Properties predicted by machine learning for possibly hypothetical materials (not calculations)

RbRa$_{4}$Br$_{10}$ [I4/mmm, tetragonal]
functional: ML-r2SCAN
rms electron group velocity at E$_{F}$: 1.4 ×10⁵ m/s

Mg$_{2}$Pd$_{5}$Ga [Pbam, orthorhombic]
functional: ML-r2SCAN
rms electron group velocity at E$_{F}$: 7.0 ×10⁵ m/s

CaMoAgIn [F$\bar{4}$3m, cubic]
functional: ML-r2SCAN
rms electron group velocity at E$_{F}$: 3.9 ×10⁵ m/s

Nd7V4Ga3Pt4 [Immm]
functional: ML-r2SCAN
rms electron group velocity at E$_{F}$: 2.0 ×10⁵ m/s

La$_{2}$Mg$_{16}$Al [R3m, rhombohedral]
functional: ML-r2SCAN
rms electron group velocity at E$_{F}$: 4.7 ×10⁵ m/s

Pd$_{6}$LaAu$_{5}$ [Cmmm, orthorhombic]
functional: ML-r2SCAN
rms electron group velocity at E$_{F}$: 7.1 ×10⁵ m/s

Be2GaSi3 [Amm2]
functional: ML-r2SCAN
rms electron group velocity at E$_{F}$: 10 ×10⁵ m/s

Ca$_{2}$Ag$_{2}$Au [C2/m, monoclinic]
functional: ML-r2SCAN
rms electron group velocity at E$_{F}$: 5.9 ×10⁵ m/s